Neural-network predictions for known or invented materials.

[ML-HSE06+SOC] junction between ZnxCd1−xS (x = 0.6875) and Si1−xGex (x = 0.0625), (001) orientation, at the in-plane lattice constant of Ge (remark: this method failed a lab check): valence band offset (Zn0.6875Cd0.3125S relative to Si0.9375Ge0.0625) = -1.33 eV
[ML-r²SCAN] Cu3Hf2MnSe7 in Fm-3m (remark: without LO-TO splitting): ω_max(Γ) = 238 cm^-1
[ML-r2SCAN+U] NiO8PtV2 in Pnnm: shear modulus = 60 GPa
[ML-GGA-PBEsol] CoMn3Pb2Sn2 in P4/mmm: estimated band gap Eg = 0.00 eV
[ML-r2SCAN+rVV10] AlN(110) surface in C2/m: specific surface energy = 2.26 J/m2
[ML-r2SCAN with HSE06 band edges] 6H-SiC(0001) with a TiRu overlayer (remark: this method failed a lab check): Schottky barrier height for electrons = 1.09 eV
[ML-r²SCAN] FeO2 in Pa-3: shear modulus = 105 GPa
[ML-r²SCAN] BiCeCu in P6_3/mmc: bare plasma frequency ωpl = 0.72 eV
[ML-r2SCAN+rVV10 with HSE06 band edges] SrO2(001) (I4/mmm) on ScVO4(101) (I4_1/amd): valence band offset (SrO2 relative to ScVO4) = 1.16 eV
[ML-r2SCAN+U] Rb4Ni3Ag2F15 in R-3, at 300 K: lattice thermal conductivity without isotope scattering = 1.26 W m-1 K-1
[ML-r2SCAN+rVV10 with HSE06 band edges] PdTe2 contact to single-layer InSe (remark: this method failed a lab check): Schottky barrier height for electrons = 0.66 eV
[ML-GGA-PBEsol] CaGaIr in C2/c: bulk elastic modulus = 92 GPa
[ML-r²SCAN] Mg3TiO4 in Pm-3m: bare plasma frequency ωpl = 2.29 eV
[ML-r2SCAN+rVV10] InTe3Y in C2/m: estimated band gap Eg = 0.75 eV
[ML-HSE] INO3Zn2 in Pnma: electronic contribution to the dielectric constant = 3.44
[ML-r2SCAN+rVV10 with HSE06 band edges] monolayer ZrNCl on Bi(01-12) (remark: this method failed a lab check): Schottky barrier height for electrons = 0.19 eV
[ML-r2SCAN+rVV10 with HSE06 band edges] YNiSb(100) (F-43m) on AlAs(110) (F-43m): valence band offset (YNiSb relative to AlAs) = 1.05 eV
[ML-r2SCAN with HSE06 band edges] GaN(10-10) with a Mg3La overlayer (remark: this method failed a lab check): Schottky barrier height for electrons = 0.85 eV
[ML-r2SCAN+rVV10] CoPdSc2Sn2 in P2_1/m: bulk elastic modulus = 102 GPa
[ML-r²SCAN] Rh4Si4Ti2Zr in Immm: bare plasma frequency ωpl = 2.71 eV
[ML-r²SCAN] IrMn4Ta5 in P4/mmm: shear modulus = 115 GPa
[ML-r2SCAN with HSE06's shift] amorphous Te53S38P9 (remark: a learned potential made the glass; this method failed a lab check): estimated Tauc gap energy ET = 0.72 eV
[ML-r2SCAN+rVV10] amorphous La2O3–Y2O3–ZrO2 (47.5 mol% La2O3, 22 mol% Y2O3, 30.5 mol% ZrO2) (remark: a learned potential made the glass): formation energy = -3.73 eV/atom
[an ML model of a dielectric-dependent hybrid+SOC] junction between KTaxNb1−xO3 (x = 0.75) and KNbO3, (001) orientation, at the in-plane lattice constant of KTaO3 (remark: this method failed a lab check): valence band offset (KTa0.75Nb0.25O3 relative to KNbO3) = -0.15 eV
[ML-r2SCAN+rVV10] SeTeTlY in P2_1: bulk elastic modulus = 36.0 GPa
[ML-r2SCAN+rVV10 with HSE06 band edges] V(110) (Im-3m) contact to SrNb2O6(010) (P2_1/c) (remark: this method failed a lab check): Schottky barrier height for electrons = 0.35 eV
[ML-r2SCAN+rVV10] Rh(001) coating on Ta-ended TaN(10−11) (tungsten carbide structure) (remark: this method failed a lab check): ideal work of separation (W_sep) = 5.63 J/m2
[ML-HSE06+SOC] Si0.96875Sn0.03125/ZnSe on Ge0.9Sn0.1(110) (remark: this method failed a lab check): conduction band offset (ZnSe relative to Si0.96875Sn0.03125) = 0.29 eV
[ML-r2SCAN, quasi-harmonic to first order] GdNi3 in R-3m: mean linear thermal expansion coefficient at 300 K from r2SCAN = 11.2 10⁻⁶/K
[ML-r2SCAN+rVV10] amorphous ZnO–In2O3–SnO2–HfO2 (50.6 mol% ZnO, 14.9 mol% In2O3, 29.9 mol% SnO2, 4.6 mol% HfO2) (remark: a learned potential made the glass): mass density (ρ) = 6.52 g/cc
[ML-r2SCAN+rVV10] amorphous SnO2–HfO2–ZnO (59 mol% SnO2, 24 mol% HfO2, 17 mol% ZnO) (remark: a learned potential made the glass): formation energy = -2.22 eV/atom
[ML-r2SCAN with HSE06 band edges] RbBa2AlTe4 in Pnma, Te vacancy, in the growth that favours it most (remark: further charges may be stable): energy of defect formation with the Fermi level at the gap centre = 1.63 eV